These calculated values have been blurred a little, so none is exact

approximate hybrid DFT (HSE06) run on beta-gallium sesquioxide [C2/m, monoclinic], carbon–zirconium complex (C_O–Zr_Ga) (remark: C_O–Zr_Ga(+4) has rearranged away from the named sites; C_O–Zr_Ga(+4) may not be converged) finished: binding energy (isolated defects minus complex) for C_O[+3] + Zr_Ga[+1] -> (C_O–Zr_Ga)[+4] = -0.77 eV
approximate hybrid DFT (HSE06) run on orthorhombic HfO₂ (hafnium(IV) oxide) [Pca2₁, orthorhombic], titanium–yttrium complex (Ti_Hf–Y_Hf) finished: binding energy (isolated defects minus complex) for Ti_Hf[−1] + Y_Hf[−1] -> (Ti_Hf–Y_Hf)[−2] = -0.41 eV